Output of a DFT surrogate for possibly hypothetical materials (not simulated directly).

We ran ML-DFT-r2SCAN on the (010) surface of Tl5As3Se3 (space group Cm) and found that its ionization potential is 4.6 eV.
We ran ML-r2SCAN+D4 on BaTe$_{5}$P$_{6}$Se$_{7}$ (space group No. 29) and found that its heat of formation is -0.2 eV atom⁻¹.
When La2Ti3Cr6Co3Ag3O33 (space group P21) (at 300 K) is calculated with ML-DFT-r2SCAN, the lattice thermal conductivity without isotope scattering is 1.1 W/(m K).
We ran ML-DFT-HSE06 on F on O's site in AgInO2 (space group R-3m) (remark: further charges may be stable) and found that its (+1/0) donor level above the valence band is 1.5 eV.
When the (111) surface of MnTiN2 (space group I-42d) (from the bulk band edges) is calculated with ML-DFT-r2SCAN, the ionization potential is 4.1 eV.
We ran ML-HSE06 with spin–orbit coupling on Al$_{0.875}$In$_{0.125}$N/Mg$_{0.125}$Cd$_{0.125}$Zn$_{0.75}$O on a (10$\bar{1}$0) AlN substrate (remark: this method failed a lab check) and found that its conduction band lineup (Mg$_{0.125}$Cd$_{0.125}$Zn$_{0.75}$O measured from In$_{0.125}$Al$_{0.875}$N) is -1.1 eV.
We ran ML-DFT-HSE06 on CaBiO(BO$_{3}$) (space group No. 5) and found that its optical dielectric constant is 3.7.
We ran ML-DFT-r2SCAN on S as a dilute alloying solute in Te (space group No. 139) and found that its solution enthalpy referenced to the pure solute element is 0.2 eV.
When Te$_{36}$Se$_{32}$Ge$_{19}$As$_{13}$ glass is calculated with ML-r2SCAN+D3 (remark: a learned potential made the glass), the formation energy per atom is 0.0 eV atom⁻¹.
When amorphous Fe64Ni25Hf11 is calculated with ML-DFT-r2SCAN (remark: a learned potential made the glass), the density (d) is 9.2 g cm⁻³.
We ran ML-r2SCAN+U on NiCr$_{2}$SnO$_{6}$ (space group No. 146) (remark: without LO-TO splitting) and found that its highest optical phonon frequency at Γ is 673 cm^-1.
When a NbP(103) [I4$_{1}$md]/RbLuSe$_{2}$(10$\bar{1}$4) [R$\bar{3}$m] junction is calculated with ML-r2SCAN+rVV10 (remark: this method failed a lab check), the W$_{sep}$ is 0.7 J/m^2.
When ordered Mg$_{0.4}$Zn$_{0.6}$Se$_{0.2}$S$_{0.8}$ (space group No. 119) is calculated with ML-HSE06, on the structure from r2SCAN, the optical dielectric constant ε$_{∞}$ calculated with HSE06 is 4.6.
We ran ML-r2SCAN with hybrid band edges on amorphous AlErO3 on Ge7Sn (remark: a learned potential made the glass; this method failed a lab check; 4f levels left out) and found that its conduction band lineup (AlErO$_{3}$ measured from Ge$_{7}$Sn) is 3.3 eV.
We ran an ML model of a learned potential on amorphous As11Se84Ge5 and found that its mass per unit volume is 4.1 g cm⁻³.
We ran ML-DFT-HSE06 on Rb$_{3}$NbO$_{4}$ (space group No. 136) and found that its optical dielectric constant is 2.5.
We ran ML-DFT-r2SCAN on CaCuN (space group No. 15) and found that its bulk modulus B$_{0}$ is 87 GPa.
When GdMg$_{3}$ (space group No. 225) is calculated with ML-DFT-r2SCAN, the intraband plasma frequency is 3.8 eV.
We ran ML-DFT-r2SCAN on LiSc(MoO$_{4}$)$_{2}$ (space group No. 12) and found that its static dielectric constant is 14.
When Ba$_{2}$MgCu$_{2}$Si$_{2}$ (space group No. 139) is calculated with ML-r2SCAN+rVV10, the estimated band gap is 0.0 eV.
We ran ML-r2SCAN+rVV10 on the (01$\bar{1}$8) facet of Eu$_{3}$Tl$_{2}$CoSi$_{2}$Pd (space group No. 160) and found that its vacuum work function is 3.3 eV.
We ran ML-HSE06 with spin–orbit coupling on In$_{0.25}$Al$_{0.75}$Sb/InSb$_{0.0625}$As$_{0.9375}$ on a (001) InAs substrate (remark: this method failed a lab check) and found that its valence band lineup (Al$_{0.75}$In$_{0.25}$Sb measured from InAs$_{0.9375}$Sb$_{0.0625}$) is 0.3 eV.
When Rb$_{4}$Np$_{3}$PuS$_{8}$ (space group No. 166) is calculated with ML-DFT-r2SCAN, the static dielectric constant is 14.
When Ca$_{4}$As$_{2}$O (space group No. 139) is calculated with ML-DFT-r2SCAN, the mean linear CTE at 300 K is 16 ppm/K.
We ran ML-r2SCAN+rVV10 on the Ag(111)/orthorhombic perovskite-type CaTiO$_{3}$(100) interface (remark: this method failed a lab check) and found that its W$_{sep}$ is 0.7 J/m^2.
We ran ML-r2SCAN+rVV10 with HSE06 band edges on ML SnS supported on RhTe$_{2}$ (remark: this method failed a lab check) and found that its electron Schottky barrier is 1.5 eV.
When Ba$_{3}$Ga$_{3}$N$_{5}$ (space group No. 2) is calculated with ML-DFT-r2SCAN, the static dielectric constant is 22.
We ran ML-r2SCAN+U on Y$_{6}$TiMn$_{3}$Mo$_{2}$S$_{12}$O$_{6}$ (space group No. 14) and found that its average electron effective mass is 8 m0.
We ran ML-DFT-HSE06 on the (001) facet of Bi$_{4}$Ta$_{2}$O$_{11}$ (space group No. 2) (from the bulk band edges) and found that its ionization potential is 6.9 eV.
When the (100) facet of ordered K$_{0.4}$Rb$_{0.6}$I$_{0.4}$Br$_{0.6}$O$_{3}$ (space group No. 11) (from the bulk band edges) is calculated with ML-DFT-r2SCAN, the ionization potential is 5.9 eV.
When the (0001) surface of CaMn4O8 (space group R-3m) is calculated with ML-DFT-r2SCAN, the ionization potential is 2.5 eV.
We ran ML-r2SCAN+rVV10 on amorphous Sn12W8S80 (remark: a learned potential made the glass) and found that its density (d) is 3.1 g cm⁻³.